Output of a DFT surrogate for materials that may not exist (not calculations):

We ran ML-r²SCAN+rVV10 with HSE06 band edges on tetragonal Ta$_{4}$N$_{5}$ (100) on trigonal BaMg$_{2}$P$_{2}$ (0001) (remark: this method failed a lab check) and found that its electron barrier is 0.20 eV.
When cubic YSe (100) on cubic Mg$_{2}$Ge (110) is calculated with ML-r²SCAN+rVV10 with HSE06 band edges (remark: this method failed a lab check), the electron barrier is 0.11 eV.